Surrogate-model predictions

At the ML-r2SCAN level, As interstitial [+3] in SiC [P63mc] (4H) shows a migration energy of 2.62 eV.